BBi2Rb (space group C2/c) by ML-r2SCAN+rVV10 => resistivity times mean free path along best axis 37 ×10⁻¹⁶ Ω m²
Br2NiO2 (space group C2/m) by ML-r2SCAN+U+rVV10 => distance to the next valence band of its spin 0.01 eV
Y3PtAg2In3 (space group P-62m) by ML-DFT (r2SCAN) => cohesive energy 4.1 eV/atom
TaPdHg (space group P-6) by ML-DFT (r2SCAN) => resistivity times mean free path along best axis 8 ×10⁻¹⁶ Ω m²
Be3MnSe4 (space group I-42m) by ML-DFT (r2SCAN) => estimated least direct gap 2.7 eV
Si3NiSn3Hg6P15 (space group P3) by ML-r2SCAN+rVV10 => transverse sound speed 2.1 km/s
CN2Zn (space group P21) by ML-DFT (r2SCAN) => volume 12 Å³/atom
FN2SnY (space group P21/m), at 300 K by ML-DFT (r2SCAN) => four phonon percent of heat carrying phonons scattering 7
Pd2Y (space group P6/mmm), (10-11) facet by ML-DFT (r2SCAN) => tensile surface stress averaged over directions 1.2 N/m
Ca12Fe5Pd8 (space group Pc) by ML-DFT (r2SCAN) => Young's modulus 56 GPa
HgLi2Se2SiTe2 (space group Fmm2) by ML-r2SCAN+rVV10 shifted to the HSE06 gap => refractive index at 589 nm 3.0
BaMg2Sb2 (space group P-3m1) by ML-r2SCAN+rVV10 => universal anisotropy index 0.27
BaS(100) grown on BiOI(001) by ML-r2SCAN+rVV10 with HSE06 band edges => conduction offset (film less substrate) 2.7 eV
InTi5 (space group P4/mmm) by ML-DFT (r2SCAN) => least unscreened plasma energy over polarisations 1.8 eV
Ca2Cs2S6U (space group C2/m), at 300 K by ML-r2SCAN+rVV10 => frequency below which heat is carried (50%) 37 cm-1
P4Ru4Sc (space group P4/mmm) by ML-DFT (r2SCAN) => mean sound speed 3.8 km/s
Co2In4SiY4 (space group P2/m) by ML-DFT (r2SCAN) => cohesive energy 4.1 eV/atom
CsSe11Ti8 (space group Pmm2) by ML-DFT (r2SCAN) => net moment 0.00 μB/atom
Au2Fe5Rh5Sn12 (space group Cmmm) by ML-DFT (r2SCAN) => reflectance (650 nm) 55 %
Al6CNZn2 (space group P4/mmm) by ML-DFT (r2SCAN) => resistivity times mean free path 17 ×10⁻¹⁶ Ω m²
AsNiRbS4 (space group P21) by ML-r2SCAN+rVV10 => distance to the next conduction band 0.1 eV
BaCa3Sn2O6 (space group C2/c) by ML-r2SCAN+U => hole density of states mass 2.1 m_e
Ca2P2Zn (space group Cmc21) by ML-DFT (r2SCAN) => reflectance below the gap 0.24
GaPt5Sb (space group P4/mmm) by ML-DFT (r2SCAN) => interband ε2 (0.75 eV) 33
film of Ag(001) on scheelite-type PbWO4(101) by ML-r2SCAN+rVV10 (remark: this method failed a lab check) => contact angle 126 degrees
BHf2 (space group I4/mcm) by ML-DFT (r2SCAN) => density 13 g/cm³
Bi4La2Mg10Ni2O21 (space group P-1) by ML-r2SCAN and HSE06 => highest polar longitudinal frequency 722 cm-1
Ba3S2Se (space group P-3m1), (10-10) facet, from the bulk band edges by ML-r2SCAN+rVV10 => electron affinity 2.4 eV
Ca5Mg2Na20Pd3 (space group Pna21) by ML-DFT (r2SCAN) => rms Fermi velocity 5.0 ×10⁵ m/s
Al5Au4Cu (space group P4/mmm) by ML-DFT (r2SCAN) => states at Fermi level with spin-orbit coupling 0.23 per eV per atom
Y4SiPPd8Rh8 (space group P4/mmm) by ML-DFT (r2SCAN) => interband ε2 (1 eV) 31
Ag2GeMnO4 (space group I-4), at 300 K by ML-DFT (r2SCAN) => lattice thermal conductivity 0.8 W/(m K)